Machine-learning estimates for real and hypothetical materials (not first-principles results)

ML-r²SCAN run on C impurity in Pt at T = 750 K finished: free energy of segregation to grain boundaries = -0.32 eV
ML-r²SCAN+rVV10 run on monoclinic Ca6P2NBr3 (space group C2/m, #12) finished: hole mass = 4.2 m_e
ML-r²SCAN+rVV10 run on rhombohedral As2Se2S (space group R3m, #160), (11-20)-oriented surface, from the bulk band edges finished: ionization energy = 5.35 eV
ML-r²SCAN+rVV10 run on melt-quenched amorphous Ti0.44Al0.34Si0.22O1.83 (remark: a learned potential made the glass) finished: Young's modulus = 111 GPa
ML-RPBE run on monoclinic SrCaMnGaO5 (space group C2, #5), (10-1)-oriented surface finished: adsorption energy of OH by RPBE = -0.13 eV
ML-HSE run on Cs6KLi2In3P6 (space group Pnma) finished: predicted band gap = 1.81 eV
ML-HSE run on orthorhombic Sr2CoBiO5 (space group Cmc2_1, #36) finished: predicted band gap = 2.57 eV
ML-HSE run on orthorhombic HfNI (space group Pmmn, #59), (001)-oriented surface, from the bulk band edges finished: ionization energy = 6.10 eV
ML-r²SCAN+rVV10 run on rhombohedral Cu3S4Se8 (space group R-3m, #166), (0001)-oriented surface finished: surface energy = 0.18 J/m2
an ML model of a dielectric-dependent hybrid + SOC run on LaAl0.75Sc0.25O3/LaAl0.25In0.75O3 on SrTiO3(001) (remark: this method failed a lab check) finished: electron barrier from the first layer into the second = -0.45 eV
ML-r²SCAN+rVV10 run on melt-quenched amorphous Ge0.47Se0.24S0.29 (remark: a learned potential made the glass) finished: Young's modulus = 30.0 GPa
ML-r²SCAN+rVV10 run on BaAgAsS3 (space group Pm), at 300 K finished: isotopically pure lattice thermal conductivity = 0.66 W/(m K)
ML-HSE run on amorphous Si46Al33La21 oxynitride with 21% N (remark: a learned potential made the glass) finished: predicted gap with tail states = 4.46 eV
ML-r²SCAN run on cubic Ni2ThO4 (space group Fd-3m, #227) finished: shear modulus = 41.2 GPa
ML-r²SCAN run on tetragonal LiTi9Co2C9 (space group P4/mmm, #123), (102)-oriented surface finished: surface energy = 1.88 J/m2
ML-r²SCAN run on Yb12GaAs3 (space group Pmmm) finished: formation energy = -0.74 eV/atom
ML-r²SCAN+rVV10 run on tetragonal ZrIr2SnGa2 (space group P-4m2, #115) finished: shear modulus = 36.7 GPa
ML-r²SCAN run on monoclinic Ba3PtZrSe2S4 (space group P2_1/c, #14) finished: mean electron effective mass = 0.94 m_e
ML-HSE run on CaZn2Sb2 (space group P-3m1), Ti on Zn's site (remark: further charges may be stable) finished: transition level above valence band (+1/0) = 0.04 eV
ML-r²SCAN+rVV10 with HSE06 band edges run on Fe(110)–monolayer WS2 interface (remark: this method failed a lab check) finished: electron barrier = 0.78 eV
ML-r²SCAN run on trigonal ScNi3Al8 (space group P3m1, #156) finished: plasma frequency = 3.22 eV
ML-r²SCAN+rVV10 run on cubic NaF(100)/Ruddlesden-Popper Ba2ZrS4(101) interface, lattice match 3 (remark: this method failed a lab check) finished: work of separation = 0.41 J/m²
ML-r²SCAN+rVV10 run on melt-quenched amorphous Hf0.4Y0.31Al0.29O1.7 (remark: a learned potential made the glass) finished: Young's modulus = 136 GPa
an ML model of a dielectric-dependent hybrid + SOC run on β-Al0.5Ga1.5O3/β-Al1.25In0.25Ga0.5O3 heterojunction, coherently strained to (010)-oriented β-In0.25Ga1.75O3 (remark: this method failed a lab check) finished: hole barrier from the first layer into the second = 0.23 eV